Output of a DFT surrogate (not simulated directly).

Nb2V3Ni3Pt2 (R32, no. 155) by ML-r²SCAN => heat of formation -0.37 eV per atom
CaFePuO6 (P-31c), (10-12) surface, from the bulk band edges by ML-HSE06 => E_vac − E_VBM 7.71 eV
NaMg6Fe8W3O26 (Pm, no. 6) by ML-r2SCAN+U => elastic shear modulus 76 GPa
CdS2O3·2H2O (P21/c, no. 14) by ML-r2SCAN+rVV10 => effective hole mass 5.6 m₀
TiS2/1L-SnS by ML-r2SCAN+rVV10 => Wad (unrelaxed) 0.40 J/m2
GaPoCl (P21/c, no. 14) by ML-r2SCAN+rVV10 => CBM effective mass 0.33 m₀
ScTaO4 (C2/c, no. 15) by ML-r2SCAN+U and HSE06 => electronic part of the relative permittivity (εel) 4.50
Y3ScO6 (R-3, no. 148), O vacancy (V_O) diffusion, ion charge: -2, path: the easiest by ML-r2SCAN on a learned potential's paths => activation energy for migration 0.92 eV
Zr0.8La0.2O2.3 on a GaN substrate by ML-r2SCAN with hybrid band edges (remark: a learned potential made the glass; this method failed a lab check) => CBO (Zr0.8La0.2O2.3 minus GaN) 1.53 eV
Zn8BiSb7 (F-43m, no. 216) by ML-HSEsol => predicted Eg 0.00 eV
Ag2ZnGeS4 (I-4, no. 82), Ag vacancy (V_Ag) diffusion, ion charge: 1, path: the easiest by ML-r2SCAN on a learned potential's paths => activation energy for migration 0.60 eV
Cs2GeF6 (P-1, no. 2), F_i defect by ML-r2SCAN with HSE06 band edges (remark: further charges may be stable) => (+/0) CTL above the VBM 1.26 eV
Hf(0001)/1L-BiOCl by ML-r2SCAN+rVV10 with HSE06 band edges (remark: this method failed a lab check) => φBn 0.33 eV
K2ZnH4 (I4/mmm, no. 139), V_H defect by ML-DD-RSH-CAM (remark: further charges may be stable) => acceptor ionization energy (0/-) 4.88 eV
FeGe2 (Cmce, no. 64) by ML-r²SCAN (remark: without LO-TO splitting) => highest optical phonon frequency at Γ 306 cm^-1
Y2Zr5N8 (R-3m, no. 166) by ML-r²SCAN => predicted Eg 0.00 eV
Y2NiSiO6 (P21/c) by ML-HSE06 => predicted Eg 5.30 eV
glassy Al20Si16.2Sr10.2O15.5N38.1 by ML-r2SCAN+rVV10 (remark: a learned potential made the glass) => Young's modulus 146 GPa
AgZn2GaO4 (I-42m, no. 121) by ML-r²SCAN (remark: without LO-TO splitting) => highest optical phonon frequency at Γ 640 cm^-1
amorphous SiO2/HfO2 with an oxide layer of 50% Al and 50% Ra by ML-r²SCAN (remark: a learned potential made the glass; this method failed a lab check; the HfO2 is largely crystalline) => threshold voltage shift -0.607 V
PtCu9Au2 (P4/mmm, no. 123) by ML-r²SCAN => heat of formation -0.07 eV per atom
Cu2CdBaTe4 (I-42m, no. 121), neutral V_Cu defect, under copper-rich conditions by ML-r2SCAN+rVV10 => formation energy 0.51 eV
C10H18N2O2 (P-1, no. 2) by ML-HSE06 => predicted Eg 5.99 eV
Li2SrTiO4 (Ama2) by ML-HSE06 => predicted Eg 5.93 eV
amorphous 88Al2O3-12Y2O3 (mol%) by ML-r2SCAN+rVV10 (remark: a learned potential made the glass) => density (d) 3.46 g cm⁻³
CuPS3 (P42/mnm) by ML-r²SCAN => effective hole mass 1.80 m₀
crystalline IrNi on amorphous ZrO2 by ML-r²SCAN (remark: a learned potential made the glass; this method failed a lab check) => eWF 4.80 eV
ZnCoGe (P4/nmm), (001) surface by ML-RPBE => ΔE_CO* (RPBE) -0.34 eV
Cu3Cd2Y (P63/mmc) by ML-r2SCAN, quasi-harmonic to first order => mean linear thermal expansion coefficient at room temperature from r2SCAN 17.4 ppm/°C
a-As21Si31S48 by ML-r2SCAN+D3 (remark: a learned potential made the glass) => predicted gap without tail states 2.35 eV
GaAs (F-43m), Cr on Ga's site by ML-HSE06 (remark: further charges may be stable) => acceptor ionization energy (0/-) 0.71 eV
amorphous 53.6Ga2O3-28.2In2O3-18.2SiO2 (mol%) by ML-r²SCAN (remark: a learned potential made the glass) => ε(0) 11.9